Machine-learning estimates, not calculations

[estimated HSE06] anatase TiO₂ [I4₁/amd], S_O-Hf_Ti complex: binding energy of the complex (Hf_Ti⁰ + S_O²⁺ ⇌ (Hf_Ti–S_O)²⁺, energy released on pairing) = -0.15 eV
[ML-estimated HSE06] diamond-cubic Ge [Fd3̄m], Oᵢ-Kᵢ complex: binding energy of the complex (Fermi level at the valence band maximum, energy released on pairing) = 0.39 eV
[ML-HSE06] zinc-blende InP, Si_In-B_In complex: binding energy of the complex (neutral pair from neutral constituents, energy released on pairing) = -0.09 eV
[ML-predicted HSE06] 4H-SiC, Kᵢ-Cuᵢ complex: binding energy of the complex (neutral pair from neutral constituents, energy released on pairing) = 1.46 eV
[estimated HSE06] monoclinic ZrO₂, Zn_Zr-Ga_Zr complex: binding energy of the complex (neutral pair from neutral constituents, energy released on pairing) = 1.15 eV
[estimated HSE06] α-quartz SiO₂ [P3₂21], Naᵢ-Y_Si complex: binding energy of the complex (neutral pair from neutral constituents, energy released on pairing) = 6.87 eV
[ML-predicted HSE06] Si-I, Feᵢ-Sb_Si complex: binding energy of the complex (Sb_Si⁺ + Feᵢ⁺ ⇌ (Sb_Si–Feᵢ)²⁺, energy released on pairing) = -0.4 eV
[ML-HSE06] C [Fd-3m], Bi on C's site next to Si on C's site: binding energy of the complex (Fermi level at the valence band maximum, energy released on pairing) = -1.61 eV
[ML-HSE06] wurtzite ZnO, Na_Zn-La_Zn complex: binding energy of the complex (neutral pair from neutral constituents, energy released on pairing) = 3.02 eV
[ML-HSE06] bixbyite In₂O₃ [Ia3̄], Nᵢ-Ge_In complex: binding energy of the complex (Ge_In⁺ + Nᵢ²⁺ ⇌ (Ge_In–Nᵢ)³⁺, energy released on pairing) = -0.26 eV
[surrogate HSE06] α-Al2O3 [R-3c], Be on Al's site next to Fe on Al's site: binding energy of the complex (neutral pair from neutral constituents, energy released on pairing) = 0.75 eV
[surrogate HSE06] 2H-WS₂ [P6₃/mmc], Si_W-Na_W complex: binding energy of the complex (Na_W⁻ + Si_W⁻ ⇌ (Na_W–Si_W)²⁻, energy released on pairing) = 0.84 eV
[surrogate HSE06] tetragonal TiSrO₃, Fᵢ-P_O complex: binding energy of the complex (P_O³⁺ + Fᵢ⁻ ⇌ (P_O–Fᵢ)²⁺, energy released on pairing) = 0.86 eV
[estimated HSE06] wurtzite AlN, P_Al-B_Al complex: binding energy of the complex (Fermi level in the middle of the gap, energy released on pairing) = 0.3 eV
[surrogate HSE06] hexagonal BN, Fᵢ-Sb_B complex: binding energy of the complex (neutral pair from neutral constituents, energy released on pairing) = 3.82 eV
[ML-HSE06] zinc-blende ZnSe, Te_Se-F_Se complex: binding energy of the complex (F_Se⁺ + Te_Se⁰ ⇌ (F_Se–Te_Se)⁺, energy released on pairing) = 0.29 eV
[surrogate HSE06] cubic Y₂O₃ [Ia3̄], Niᵢ-As_Y complex: binding energy of the complex (As_Y²⁻ + Niᵢ⁻ ⇌ (As_Y–Niᵢ)³⁻, energy released on pairing) = 1.69 eV
[ML-predicted HSE06] ordered Hf₀.₅Zr₀.₅O₂ [Pc], V_O-K_Zr complex, an ordered alloy: binding energy of the complex (Fermi level at the host's own trapped hole's level, energy released on pairing) = 0.67 eV
[ML-predicted HSE06] zinc-blende GaP [F4̄3m], In_Ga-In_Ga complex: binding energy of the complex (In_Ga⁰ + In_Ga⁰ ⇌ (In_Ga–In_Ga)⁰, energy released on pairing) = 0 eV
[ML-HSE06] hexagonal GeO₂, Ni_Ge-F_O complex: binding energy of the complex (neutral pair from neutral constituents, energy released on pairing) = 3.97 eV
[ML-predicted HSE06] Si2N2O [Cmc21], C on N's site next to Ge on Si's site: binding energy of the complex (C_N⁻ + Ge_Si²⁻ ⇌ (C_N–Ge_Si)³⁻, energy released on pairing) = -1.2 eV
[surrogate HSE06] monoclinic HfO2 [P21/c], Ba on Hf's site next to Li on Hf's site: binding energy of the complex (Ba_Hf⁰ + Li_Hf⁰ ⇌ (Ba_Hf–Li_Hf)⁰, energy released on pairing) = 2.28 eV
[surrogate HSE06] rutile SnO₂ [P4₂/mnm], Nb_Sn-Ge_Sn complex: binding energy of the complex (Ge_Sn⁰ + Nb_Sn⁺ ⇌ (Ge_Sn–Nb_Sn)⁺, energy released on pairing) = 0.08 eV
[ML-estimated HSE06] wurtzite GaN, Liᵢ-C_Ga complex: binding energy of the complex (C_Ga⁺ + Liᵢ⁺ ⇌ (C_Ga–Liᵢ)²⁺, energy released on pairing) = 0.32 eV
[estimated HSE06] cubic BAs [F-43m], Ge on B's site next to W on B's site: binding energy of the complex (neutral pair from neutral constituents, energy released on pairing) = 0.21 eV
[ML-HSE06] zinc-blende CdTe [F-43m], I on Te's site next to Na on Cd's site: binding energy of the complex (neutral pair from neutral constituents, energy released on pairing) = 2.13 eV
[estimated HSE06] cubic Sc2O3 [Ia-3], Li on Sc's site next to Sc on O's site: binding energy of the complex (neutral pair from neutral constituents, energy released on pairing) = 7.76 eV
[surrogate HSE06] zinc-blende ZnS, Y_Zn-Na_Zn complex: binding energy of the complex (Na_Zn⁻ + Y_Zn⁺ ⇌ (Na_Zn–Y_Zn)⁰, energy released on pairing) = 0.45 eV
[estimated HSE06] beta-Ga₂O₃ [C2/m], Cuᵢ-Ti_Ga complex: binding energy of the complex (Ti_Ga⁰ + Cuᵢ⁺ ⇌ (Ti_Ga–Cuᵢ)⁺, energy released on pairing) = 0.16 eV
[ML-predicted HSE06] A-type La₂O₃, W_La-Ta_La complex: binding energy of the complex (neutral pair from neutral constituents, energy released on pairing) = 0.99 eV
[ML-predicted HSE06] InGaZnO4 [P2/m], Sr on Ga's site next to W on Ga's site, an ordered alloy: binding energy of the complex (neutral pair from neutral constituents, energy released on pairing) = 2.67 eV
[ML-estimated HSE06] CaF2 [Fm-3m], Cl on F's site next to interstitial N: binding energy of the complex (Cl_F⁺ + Nᵢ²⁺ ⇌ (Cl_F–Nᵢ)³⁺, energy released on pairing) = 0.49 eV